Approximate values: calculated results with some random noise added.

The approximate DFT-HSE06 binding energy (positive if they attract) (Fermi level at the conduction band's bottom) for silicon replacing gallium next to fluorine replacing oxygen in monoclinic GaInO4Zn (P2/m, an ordered alloy) is about -0.24 eV.
The short answer is that the approximate DFT-r2SCAN binding energy (positive if they attract) (Y_Ca(+1) + v_Ca(-1) → Y_Ca–v_Ca(0)) for a calcium vacancy next to yttrium replacing calcium in cubic CaF2 (Fm-3m) is 0.35 eV.
Turning to interstitial oxygen next to interstitial fluorine in zinc-blende GeSi (F-43m, an ordered alloy) (remark: F_i can rearrange into a lower defect), the approximate DFT-HSE06 binding energy (positive if they attract) (Fermi level at mid-gap) amounts to 0.73 eV.
Evaluating the binding energy (positive if they attract) (Fermi level at mid-gap) for a zinc vacancy next to copper replacing zinc in wurtzite OZn with approximate DFT-HSE06 gives about 0.1 eV.
When silicon on the carbon site next to magnesium replacing silicon in 4H-CSi is treated with approximate DFT-HSE06, the binding energy (positive if they attract) (Fermi level at mid-gap) is about 0.23 eV.
